{"formula": "cubic C(110)/CuCrO2(1-102) heterostructure", "xc": "ML-r²SCAN+rVV10 with HSE06 band edges", "barrier height for holes going from C to CuCrO2 [eV]": -0.07}
{"formula": "NaI(100)/cubic C(111) heterostructure", "xc": "ML-r²SCAN+rVV10 with HSE06 band edges", "barrier height for holes going from NaI to C [eV]": -0.21}
{"formula": "CuCl(110)/BiInO3(010) heterostructure", "xc": "ML-r²SCAN+rVV10 with HSE06 band edges", "barrier height for holes going from CuCl to BiInO3 [eV]": 1.57}
{"formula": "RbLaO2(10-14)/Mg2Si(110) heterostructure", "xc": "ML-r²SCAN+rVV10 with HSE06 band edges", "barrier height for holes going from RbLaO2 to Mg2Si [eV]": -3.10}
{"formula": "Li2S(111)/InS(100) heterostructure", "xc": "ML-r²SCAN+rVV10 with HSE06 band edges", "barrier height for holes going from Li2S to InS [eV]": 1.53}
{"formula": "Sn2S3(001)/BP(110) heterostructure", "xc": "ML-r²SCAN+rVV10 with HSE06 band edges", "barrier height for holes going from Sn2S3 to BP [eV]": 0.07}
{"formula": "trigonal GeO2(10-10)/BAs(111)B heterostructure", "xc": "ML-r²SCAN+rVV10 with HSE06 band edges", "barrier height for holes going from GeO2 to BAs [eV]": -3.95}
{"formula": "PtO2(010)/PtGeSe(010) heterostructure", "xc": "ML-r²SCAN+rVV10 with HSE06 band edges", "barrier height for holes going from PtO2 to PtGeSe [eV]": -0.65}
{"formula": "AlAs(110)/KLaTe2(0001) heterostructure", "xc": "ML-r²SCAN+rVV10 with HSE06 band edges", "barrier height for holes going from AlAs to KLaTe2 [eV]": -1.70}
{"formula": "InGaAs2(100) [zincblende (110)]/SrNiF6(11-20) heterostructure", "xc": "ML-r²SCAN+rVV10 with HSE06 band edges", "barrier height for holes going from InGaAs2 to SrNiF6 [eV]": 3.35}
{"formula": "Sm2O2Te(101)/ScAlO3(100) heterostructure", "xc": "ML-r²SCAN+rVV10 with HSE06 band edges", "remark": "4f levels left out", "barrier height for holes going from Sm2O2Te to ScAlO3 [eV]": 3.46}
{"formula": "ZnGeO3(0001)/hexagonal BN(0001) heterostructure", "xc": "ML-r²SCAN+rVV10 with HSE06 band edges", "barrier height for holes going from ZnGeO3 to BN [eV]": -0.30}
{"formula": "Mg2Sn(111)/BaF2(110) heterostructure", "xc": "ML-r²SCAN+rVV10 with HSE06 band edges", "barrier height for holes going from Mg2Sn to BaF2 [eV]": 7.04}
{"formula": "AgInS2(110)/Bi2MgO6(110) heterostructure", "xc": "ML-r²SCAN+rVV10 with HSE06 band edges", "barrier height for holes going from AgInS2 to Bi2MgO6 [eV]": 1.28}
{"formula": "Fm-3m MgO(100) on P63mc CdSe(11-20)", "xc": "ML-r²SCAN+rVV10 with HSE06 band edges", "barrier height for holes going from MgO to CdSe [eV]": -0.84}
{"formula": "HgCdO2(11-1)/Ca5P3O12F(11-20) heterostructure", "xc": "ML-r²SCAN+rVV10 with HSE06 band edges", "barrier height for holes going from HgCdO2 to Ca5P3O12F [eV]": 1.28}
{"formula": "Fd-3m Lu2Sn2O7(110) on P63/mmc MoSe2(0001)", "xc": "ML-r²SCAN+rVV10 with HSE06 band edges", "barrier height for holes going from Lu2Sn2O7 to MoSe2 [eV]": -1.66}
{"formula": "I-42d ZnCN2(110) on P63/mmc TlInS2(0001)", "xc": "ML-r²SCAN+rVV10 with HSE06 band edges", "barrier height for holes going from ZnCN2 to TlInS2 [eV]": -2.24}
{"formula": "As2Se3(010)/CuGaSe2(110) heterostructure", "xc": "ML-r²SCAN+rVV10 with HSE06 band edges", "barrier height for holes going from As2Se3 to CuGaSe2 [eV]": -0.54}
{"formula": "ScAlN2(010) [wurtzite (10-10)]/ZnO(0001)A heterostructure", "xc": "ML-r²SCAN+rVV10 with HSE06 band edges", "barrier height for holes going from ScAlN2 to ZnO [eV]": 0.81}
{"formula": "TiO2(101) [I41/amd]/Mg2GeO4(110) heterostructure", "xc": "ML-r²SCAN+rVV10 with HSE06 band edges", "barrier height for holes going from TiO2 to Mg2GeO4 [eV]": 0.09}
{"formula": "TeO2(101)/hexagonal MoTe2(0001) heterostructure", "xc": "ML-r²SCAN+rVV10 with HSE06 band edges", "barrier height for holes going from TeO2 to MoTe2 [eV]": -1.79}
{"formula": "F-43m BeSe(100) on F-43m HoAuSn(110)", "xc": "ML-r²SCAN+rVV10 with HSE06 band edges", "remark": "4f levels left out", "barrier height for holes going from BeSe to HoAuSn [eV]": -1.76}
{"formula": "InSb(110)/ScNiBi(110) heterostructure", "xc": "ML-r²SCAN+rVV10 with HSE06 band edges", "barrier height for holes going from InSb to ScNiBi [eV]": -0.68}
{"formula": "Ta2O5(100)/Si(110) heterostructure, fit 2", "xc": "ML-r²SCAN+rVV10 with HSE06 band edges", "barrier height for holes going from Ta2O5 to Si [eV]": -3.67}
{"formula": "P-43n Ag3PO4(110) on F-43m LiZnN(110)", "xc": "ML-r²SCAN+rVV10 with HSE06 band edges", "barrier height for holes going from Ag3PO4 to LiZnN [eV]": -1.24}
{"formula": "Bi2O2Te(101)/BaSnO3(100) heterostructure, fit 2", "xc": "ML-r²SCAN+rVV10 with HSE06 band edges", "barrier height for holes going from Bi2O2Te to BaSnO3 [eV]": 2.23}
{"formula": "Bi2Al4O9(010)/ZnTe(110) heterostructure", "xc": "ML-r²SCAN+rVV10 with HSE06 band edges", "barrier height for holes going from Bi2Al4O9 to ZnTe [eV]": -2.31}
{"formula": "LaOBr(001)/CuGaS2(110) heterostructure", "xc": "ML-r²SCAN+rVV10 with HSE06 band edges", "barrier height for holes going from LaOBr to CuGaS2 [eV]": -1.84}
{"formula": "CaO2(001)/AgAlS2(110) heterostructure", "xc": "ML-r²SCAN+rVV10 with HSE06 band edges", "barrier height for holes going from CaO2 to AgAlS2 [eV]": -0.86}
{"formula": "I4/mmm Ba4As2O(001) on Pmn21 AgCd2GaS4(010)", "xc": "ML-r²SCAN+rVV10 with HSE06 band edges", "barrier height for holes going from Ba4As2O to AgCd2GaS4 [eV]": 1.42}
{"formula": "ZrMo2O8(001)/RuGa2(001) heterostructure", "xc": "ML-r²SCAN+rVV10 with HSE06 band edges", "barrier height for holes going from ZrMo2O8 to RuGa2 [eV]": -3.98}